Approximate values from a learned model for materials that may not exist.

1. Hf5Si3 on 4H-SiC(000-1): ML-r²SCAN with HSE06 band edges (remark: this method failed a lab check) electron Schottky barrier 1.1 eV
2. YPt<sub>2</sub> contact on GaN(000-1): ML-r²SCAN with HSE06 band edges (remark: this method failed a lab check) electron Schottky barrier 0.3 eV
3. YCu<sub>5</sub> contact on 3C-SiC(110): ML-r²SCAN with HSE06 band edges (remark: this method failed a lab check) electron Schottky barrier 0.7 eV
4. TiPt<sub>3</sub> contact on AlN(0001): ML-r²SCAN with HSE06 band edges (remark: this method failed a lab check) electron Schottky barrier 3.3 eV
5. Sc<sub>3</sub>RuC<sub>4</sub> contact on H-terminated diamond(110): ML-r²SCAN with HSE06 band edges (remark: this method failed a lab check) electron Schottky barrier 4.8 eV
6. TiGa3 on CdTe(110): ML-r²SCAN with HSE06 band edges (remark: this method failed a lab check) electron Schottky barrier 0.2 eV
7. Nb3Ge on SiGe(001): ML-r²SCAN with HSE06 band edges (remark: this method failed a lab check) electron Schottky barrier 0.5 eV
8. Ta<sub>3</sub>Sn contact on diamond(100): ML-r²SCAN with HSE06 band edges (remark: this method failed a lab check) electron Schottky barrier 3.9 eV
9. CaSi contact on GaN(000-1): ML-r²SCAN with HSE06 band edges (remark: this method failed a lab check) electron Schottky barrier 1.2 eV
10. Pt<sub>2</sub>Sn<sub>3</sub> contact on AlN(0001): ML-r²SCAN with HSE06 band edges (remark: this method failed a lab check) electron Schottky barrier 2.7 eV
11. PtZn contact on ZnO(10-10): ML-r²SCAN with HSE06 band edges (remark: this method failed a lab check) electron Schottky barrier 0.1 eV
12. NiAs contact on AlGaSb<sub>2</sub>(001): ML-r²SCAN with HSE06 band edges (remark: this method failed a lab check) electron Schottky barrier 0.5 eV
13. RhTe contact on GaN(10-10): ML-r²SCAN with HSE06 band edges (remark: this method failed a lab check) electron Schottky barrier 1.4 eV
14. PtPb<sub>4</sub> contact on SiGe(110): ML-r²SCAN with HSE06 band edges (remark: this method failed a lab check) electron Schottky barrier 0.8 eV
15. Zr3In on Si(110): ML-r²SCAN with HSE06 band edges (remark: this method failed a lab check) electron Schottky barrier 0.3 eV
16. HfSn contact on Si(110), with segregated C: ML-r²SCAN with HSE06 band edges (remark: this method failed a lab check) electron Schottky barrier 0.4 eV
17. Hf2Cu on Si(001): ML-r²SCAN with HSE06 band edges (remark: this method failed a lab check) electron Schottky barrier 0.3 eV
18. Er<sub>3</sub>Si<sub>5</sub> contact on CdS(10-10): ML-r²SCAN with HSE06 band edges (remark: this method failed a lab check; 4f levels left out) electron Schottky barrier -0.1 eV
19. V3Sb on 4H-SiC(0001): ML-r²SCAN with HSE06 band edges (remark: this method failed a lab check) electron Schottky barrier 0.9 eV
20. Zr3Ga2 on InAs(001): ML-r²SCAN with HSE06 band edges (remark: this method failed a lab check) electron Schottky barrier -0.4 eV
21. LaIr<sub>2</sub> contact on ZnSe(110): ML-r²SCAN with HSE06 band edges (remark: this method failed a lab check) electron Schottky barrier 0.7 eV
22. Nb<sub>3</sub>Au<sub>2</sub> contact on AlN(0001): ML-r²SCAN with HSE06 band edges (remark: this method failed a lab check) electron Schottky barrier 2.5 eV
23. PdTe contact on Si(111), with segregated Ga: ML-r²SCAN with HSE06 band edges (remark: this method failed a lab check) electron Schottky barrier 0.7 eV
24. ZrZn2 on Si(001), with segregated Ti: ML-r²SCAN with HSE06 band edges (remark: this method failed a lab check) electron Schottky barrier 0.3 eV